Surrogate-model predictions

Within ML-predicted r2SCAN+rVV10, cubic Pt(111)/tetragonal NbPd₃(112) is found to have a work of separation of 4.9 J/m².
Within ML-predicted r2SCAN+rVV10, cubic TiW(100) [bcc (100)]/hexagonal BaAg₅(101̄0) is found to have a work of separation of 2.7 J/m².